ML estimates for known or invented materials (not first-principles results):

ML-r²SCAN+rVV10 with HSE06 band edges run on CdIn2SnAs4 (space group I-42m), Ga on Sn's site, in the growth that favours it most (remark: further charges may be stable) finished: formation energy with the Fermi level at midgap = 0.48 eV